Surrogate-model predictions

crystal	theory	remark	work of separation [J/m²]
Pm-3m CoGa(110) on a Pm-3m TlBr(110) substrate	ML-r2SCAN+rVV10	this method failed a lab check: work of separation	0.65
P-31m CaSb2O6(10-12) on a P63mc AlN(11-20) substrate	ML-r2SCAN+rVV10	-	2.32
P-6m2 WN(10-10) on a Fd-3m Ge(110) substrate	ML-r2SCAN+rVV10	this method failed a lab check: work of separation	1.08
C2/m Ta2Te3(20-1) on a Fm-3m RbCl(100) substrate	ML-r2SCAN+rVV10	this method failed a lab check: work of separation	0.22